Crystal & Symmetry & Method & Refractive-index anisotropy at 589 nm \\
\hline
CaGeS2 & No. 6 & ML-r2SCAN+rVV10 shifted to the HSE06 gap & 1.00 \\
SrAgNa2F8 & No. 65 & ML-r2SCAN+U shifted to the HSE06 gap & 0.40 \\
PtCuO3 & No. 14 & ML-r2SCAN shifted to the HSE06 gap & 0.28 \\
Li6MnO4 & P42/nmc & ML-r2SCAN+U shifted to the HSE06 gap & 0.0154 \\
K2NaTlCl6 & P21/c & ML-r2SCAN+rVV10 shifted to the HSE06 gap & 0.0051 \\
ordered Zn0.8Mg0.2S & No. 119 & ML-r2SCAN shifted to the HSE06 gap & 0.0051 \\
ScYLi2S4 & No. 10 & ML-r2SCAN shifted to the HSE06 gap & 0.154 \\
TlPr3SrCO9 & No. 2 & ML-r2SCAN shifted to the HSE06 gap & 0.079 \\
AlBi3S6 & No. 160 & ML-r2SCAN shifted to the HSE06 gap with spin–orbit coupling & 0.39 \\
Ni4VCa2P3O16 & No. 148 & ML-r2SCAN+U shifted to the HSE06 gap & 0.030 \\
Mg(HF2)F & Cmce & ML-r2SCAN shifted to the HSE06 gap & 0.029 \\
Ni2MgO4 & No. 8 & ML-r2SCAN+U shifted to the HSE06 gap & 0.55 \\
NpO2Br & No. 5 & ML-r2SCAN+rVV10 shifted to the HSE06 gap & 0.28 \\
(NH4)3P3O6N3H3·H2O & No. 4 & ML-r2SCAN+rVV10 shifted to the HSE06 gap & 0.0175 \\
Ta4Mn2NbSF27 & P-4m2 & ML-r2SCAN shifted to the HSE06 gap & 0.0219 \\
WTmO4Cl & No. 4 & ML-r2SCAN shifted to the HSE06 gap & 0.066 \\